ML-HSE06+SOC gives the AlP/GaP0.875As0.125 heterojunction, strained to GaAs (001) (remark: this method failed a lab check) a CBM of GaAs0.125P0.875 relative to AlP of 0.40 eV.
ML-HSE06+SOC gives the GaAs/AlP0.125As0.875 heterojunction, strained to In0.25Ga0.75As (001) (remark: this method failed a lab check) a CBM of AlAs0.875P0.125 relative to GaAs of 0.16 eV.
ML-HSE06+SOC gives the Ge/Ge0.625Si0.375 heterojunction, strained to Si0.59Ge0.41 (001) (remark: this method failed a lab check) a CBM of Si0.375Ge0.625 relative to Ge of -0.15 eV.
ML-HSE06+SOC predicts that InAs/In0.4375Ga0.5625Sb on GaAs(001) (remark: this method failed a lab check) has a CBM of In0.4375Ga0.5625Sb relative to InAs of 0.54 eV.
ML-HSE06+SOC gives the Si/Ge0.84375Si0.15625 heterojunction, strained to Si0.5Ge0.5 (001) (remark: this method failed a lab check) a CBM of Si0.15625Ge0.84375 relative to Si of 0.63 eV.
ML-HSE06+SOC gives the AlSb0.8125As0.1875/InP0.5625As0.4375 heterojunction, strained to InP (001) (remark: this method failed a lab check) a CBM of InAs0.4375P0.5625 relative to AlAs0.1875Sb0.8125 of -0.80 eV.
ML-HSE06+SOC predicts that the Ga0.9375In0.0625As/In0.125Al0.5625Ga0.3125As0.5P0.5 heterojunction, strained to GaAs (001) (remark: this method failed a lab check) has a CBM of In0.125Al0.5625Ga0.3125As0.5P0.5 relative to In0.0625Ga0.9375As of 0.24 eV.
ML-HSE06+SOC predicts that the Ga0.8125In0.1875As/In0.125Al0.875As0.375P0.625 heterojunction, strained to GaAs (001) (remark: this method failed a lab check) has a CBM of In0.125Al0.875As0.375P0.625 relative to In0.1875Ga0.8125As of 0.14 eV.
ML-HSE06+SOC predicts that the Si0.1875Ge0.6875Sn0.125/Ge heterojunction, strained to Si0.75Ge0.25 (001) (remark: this method failed a lab check) has a CBM of Ge relative to Si0.1875Ge0.6875Sn0.125 of 0.15 eV.
ML-HSE06+SOC gives the Ge0.5625Si0.4375/Ge0.5Si0.5 heterojunction, strained to AlAs0.75P0.25 (110) (remark: this method failed a lab check) a CBM of Si0.5Ge0.5 relative to Si0.4375Ge0.5625 of -0.04 eV.
ML-HSE06+SOC predicts that the Al0.5625Ga0.4375As0.4375P0.5625/In0.5Al0.25Ga0.25P heterojunction, strained to In0.25Al0.75As (001) (remark: this method failed a lab check) has a CBM of In0.5Al0.25Ga0.25P relative to Al0.5625Ga0.4375As0.4375P0.5625 of 0.22 eV.
ML-HSE06+SOC predicts that the Cd0.4375Mg0.5625S0.9375Se0.0625/GaP heterojunction, strained to InAs0.6875P0.3125 (001) (remark: this method failed a lab check) has a CBM of GaP relative to Cd0.4375Mg0.5625S0.9375Se0.0625 of -0.38 eV.
ML-HSE06+SOC predicts that the GaP/Ga0.4375Al0.5625As heterojunction, strained to GaP (001) (remark: this method failed a lab check) has a CBM of Al0.5625Ga0.4375As relative to GaP of -0.28 eV.
ML-HSE06+SOC gives the AlP/Al0.125Ga0.875As0.25P0.75 heterojunction, strained to AlP (001) (remark: this method failed a lab check) a CBM of Al0.125Ga0.875As0.25P0.75 relative to AlP of 0.54 eV.
ML-HSE06+SOC predicts that the Ge0.6875Si0.3125/Al0.0625Ga0.9375P0.6875Sb0.3125 heterojunction, strained to Zn0.3125Mg0.6875S (001) (remark: this method failed a lab check) has a CBM of Al0.0625Ga0.9375P0.6875Sb0.3125 relative to Si0.3125Ge0.6875 of 0.18 eV.
ML-HSE06+SOC gives the Si0.28125Ge0.6875Sn0.03125/Ge heterojunction, strained to Si0.6875Ge0.3125 (001) (remark: this method failed a lab check) a CBM of Ge relative to Si0.28125Ge0.6875Sn0.03125 of 0.13 eV.
ML-HSE06+SOC predicts that the Hg0.5Zn0.125Mg0.375S0.375Se0.5Te0.125/InP heterojunction, strained to In0.5Al0.5As (001) (remark: this method failed a lab check) has a CBM of InP relative to Hg0.5Zn0.125Mg0.375S0.375Se0.5Te0.125 of 0.40 eV.
ML-HSE06+SOC gives Zn0.625Cd0.375Se0.875Te0.125/In0.5625Ga0.4375P on MgSe(001) (remark: this method failed a lab check) a CBM of In0.5625Ga0.4375P relative to Zn0.625Cd0.375Se0.875Te0.125 of 0.13 eV.
ML-HSE06+SOC gives the Ge0.34375Si0.65625/Sn0.125Ge0.875 heterojunction, strained to Si0.75Ge0.25 (001) (remark: this method failed a lab check) a CBM of Ge0.875Sn0.125 relative to Si0.65625Ge0.34375 of 0.15 eV.
ML-HSE06+SOC gives the InSb/Mg0.375Cd0.625Te heterojunction, strained to In0.25Ga0.75Sb (001) (remark: this method failed a lab check) a CBM of Cd0.625Mg0.375Te relative to InSb of 0.64 eV.
ML-HSE06+SOC predicts that Al0.75Ga0.25N/In0.25Al0.75N on ZnO(0001) (remark: this method failed a lab check) has a CBM of In0.25Al0.75N relative to Al0.75Ga0.25N of -0.73 eV.
ML-HSE06+SOC predicts that the GaSb/In0.4375Al0.3125Ga0.25As heterojunction, strained to In0.25Al0.75As (001) (remark: this method failed a lab check) has a CBM of In0.4375Al0.3125Ga0.25As relative to GaSb of -0.43 eV.
ML-HSE06+SOC gives the Sn0.0625Si0.9375/Ge heterojunction, strained to Ge (001) (remark: this method failed a lab check) a CBM of Ge relative to Si0.9375Sn0.0625 of 0.64 eV.
ML-HSE06+SOC predicts that the InAs/In0.25Al0.75As0.4375Sb0.5625 heterojunction, strained to GaSb (001) (remark: this method failed a lab check) has a CBM of In0.25Al0.75As0.4375Sb0.5625 relative to InAs of 1.23 eV.